Rough figures, taken from calculations and perturbed at random.

At the approximate DFT-r2SCAN level, the energy relative to the main interface site (in place of Ge, in the first atomic layer of Ge) for substitutional Pb on Ge or Si sites at the Ge/Si0.25Ge0.75(001) interface (1.59×10¹⁴ per cm²) (remark: the alloy is an ordered stand-in) is about 0.01 eV.
Next is the Mn-on-Al or Mn-on-Ga substitutional defect at the interface of Al0.5Ga0.5As on (001) GaAs (1.56×10¹⁴ per cm²), where approximate DFT-r2SCAN puts the energy relative to the main interface site (in place of Ga, in the interior of Al0.5Ga0.5As) at about 0.08 eV.
The entry for C in place of Ge or Si at the interface of Si0.75Ge0.25 on Si(110) (1.19×10¹⁴ per cm²) (remark: the alloy is an ordered stand-in) records the approximate DFT-HSE06 energy relative to the main interface site (in place of Si, in the interior of Si) as about 0.1 eV.
Result for tin substituted for germanium or silicon at the interface of Ge grown on Si(001) (1.69×10¹⁴ per cm²), approximate DFT-HSE06 level, energy relative to the main interface site (in place of Si, in the interior of Si): 0.11 eV.
